Estimates for ideal, clean interfaces

| Crystal | Method | Remark | Ideal work of separation [J/m^2] |
|---|---|---|---|
| cubic TiIr3(111)/orthorhombic RuAs2(001) stack | ML-estimated r²SCAN+rVV10 | this method failed a lab check: work of separation | 3.51 |
| Fm-3m Pt(100) on P21/c Co2Al9(001) | ML-estimated r²SCAN+rVV10 | - | 5.54 |